Estimates for ideal, clean interfaces

compound  theory  remark  interface separation energy [J/m^2]
P63/mmc WB2(0001) on P42/mnm MnF2(100)  ML-estimated r2SCAN+rVV10  this method failed a lab check: work of separation  1.84